ML-r²SCAN+rVV10 gives CdSnP₂(101) [I4̄2d]/BN(0001) [P6₃/mmc] (remark: this method failed a lab check) a work of separation of 0.25 J/m². an ML model of the study of a defect (r²SCAN+rVV10, against HSE06's band edges) predicts that Al on Zn's site in MgZnSn2As4 (space group I-4) (remark: further charges may be stable) has a defect formation energy for a midgap Fermi level, minimized over the allowed atomic chemical potentials of -0.02 eV. ML-r2SCAN predicts that Rb3ScS3 (space group P21/m) has an estimated band gap of 2.96 eV. ML-r²SCAN with HSE06 band edges predicts that the Li interstitial (Liᵢ) in monoclinic ZrO₂ (space group P2₁/c) (defect formation energy minimized over growth conditions) (remark: further charges may be stable) has a defect formation energy at mid-gap of -0.71 eV.